# Estimates from a network trained on simulations for known or invented materials (not calculations)

- film of Pd(111) on rock salt-type NaF(001): ML-r²SCAN+rVV10 (remark: this method failed a lab check) work of separation 0.5 J m-2
- orthorhombic Zn$_{3}$Pt$_{3}$Rh$_{2}$ (space group Pmmm, no. 47), neutral platinum vacancy, Pt-rich regime: ML-r²SCAN defect formation energy 1.5 eV
- tetragonal CsS$_{2}$ (space group I$\bar{4}$2d, no. 122): ML-r²SCAN+rVV10 hole effective mass 8 m_0
- tetragonal MgLa$_{2}$SrN (space group P4/mmm, no. 123): ML-r²SCAN+rVV10 estimated band gap E$_{g}$ 0.0 eV
- monoclinic CaSO$_{4}$·2H$_{2}$O (space group C2/c, no. 15): ML-r²SCAN+rVV10 estimated band gap E$_{g}$ 6.4 eV
- Ti3TaN4 (space group Cmmm), Ta and Ti on each other's sites, charge: 0: ML-r²SCAN energy required to interchange two atoms on nearby lattice sites -0.2 eV
- Ba$_{0.5}$Pb$_{0.5}$Zr$_{0.5}$Ti$_{0.5}$O$_{3}$–SrHfO$_{3}$ heterointerface, strained to BaZrO$_{3}$ (001): an ML model of a dielectric-dependent hybrid + spin-orbit coupling (remark: this method failed a lab check) valence-band offset (Ba$_{0.5}$Pb$_{0.5}$Zr$_{0.5}$Ti$_{0.5}$O$_{3}$ minus SrHfO$_{3}$) 0.9 eV
- tetragonal CoMg$_{30}$SrO$_{32}$ (space group P4/mmm, no. 123): ML-r²SCAN+U m$_{e}$* 40 m_0
- (ZrO$_{2}$)$_{0.398}$(TiO$_{2}$)$_{0.269}$(HfO$_{2}$)$_{0.258}$(Y$_{2}$O$_{3}$)$_{0.075}$ glass: ML-r²SCAN with HSE06's shift (remark: a learned potential made the glass; this method failed a lab check) estimated E$_{g}$ (Tauc) 4.4 eV
- tetragonal Tl$_{4}$GeS$_{3}$ (space group P4/ncc, no. 130): ML-r²SCAN+rVV10 hole effective mass 0.5 m_0
- amorphous Al50Si50 oxynitride with 21% N: ML-r²SCAN+rVV10 (remark: a learned potential made the glass) formation energy E$_{f}$ -2.6 eV atom⁻¹
- Ga$_{0.76}$Al$_{0.24}$O$_{0.6}$N$_{0.6}$ glass: ML-r²SCAN+rVV10 (remark: a learned potential made the glass) formation energy E$_{f}$ -1.5 eV atom⁻¹
- film of Ba(110) on orthorhombic perovskite-type LaScO$_{3}$(010): ML-r²SCAN+rVV10 (remark: this method failed a lab check) work of separation 1.8 J m-2
- monoclinic ThAg$_{2}$Rb$_{2}$Te$_{4}$ (space group C2/m, no. 12): ML-HSE estimated band gap E$_{g}$ 1.4 eV
- two-layer TiSiI: ML-r²SCAN+rVV10 (remark: this method failed a lab check) work of separation 0.32 J m-2
- orthorhombic CuBa$_{3}$ (space group Cmcm, no. 63), (130)-oriented surface: ML-r²SCAN work function Φ 2.4 eV